compound & symmetry & functional & result \\
\hline
TiTa(VO4)3 & R3c & ML-r²SCAN & largest longitudinal component of the piezoelectric stress tensor in any direction 0.61 C m⁻² \\
manganese iron technetium germanide Mn$_3$Fe$_3$Tc$_3$Ge$_{13}$ & P1, #1 & ML-r²SCAN & cohesive energy of the solid 4.25 eV/atom \\
CsAu2F7 & C2/m & ML-r²SCAN & electron DOS effective mass 9.0 m_0 \\
Mg$_2$Ir$_3$Rh$_3$ intermetallic & Amm2, #38 & ML-r²SCAN & E$_{coh}$ with spin-orbit coupling 5.07 eV/atom \\
C$_9$H$_9$N$_3$O$_4$ & P-1, #2 & ML-r²SCAN+rVV10 shifted to the HSE06 gap & Abbe value 15.9 \\
Pd3Co2Si & Cmmm & ML-r²SCAN & lowest plasmon frequency 16.5 eV \\
GeS2 & Ibam & ML-r²SCAN+rVV10 and r²SCAN & mean polar LO phonon energy 49.2 meV \\
Cs$_3$SrZn$_2$FeF$_{12}$ & Aea2, #41 & ML-r²SCAN+U & energy separation to the next conduction band of the same spin 0.01 eV \\